Surrogate-model predictions

Within ML-HSE06, a Mg_Si-Se_C pair in 4H-silicon carbide is found to have an E_bind ((Mg_Si–Se_C)²⁺ from Mg_Si⁰ + Se_C²⁺, energy cost of separating the pair) of 1.23 eV.